Predictions of a model fitted to DFT for real and hypothetical materials:

[ML-r2SCAN with HSE06 band edges] CaB2Ta2O9 [Cmc21], vacant Ta site (remark: further charges may be stable): (-/0) charge transition level above the VBM = 1.8 eV
[ML-r2SCAN+rVV10 with HSE06 band edges] Tm(10-11)/In2Se3(10-10) (remark: this method failed a lab check; 4f levels left out): Ec − EF at the interface = 0.3 eV
[ML-r2SCAN+rVV10] Bi2Ru2O7(100) covered by Mg(0001) (remark: this method failed a lab check): separation work = 3.4 J/m2
[ML-r2SCAN+rVV10] Pt(111)/CoSi(110) stack (remark: this method failed a lab check): ideal work of separation (W_sep) = 3.9 J/m2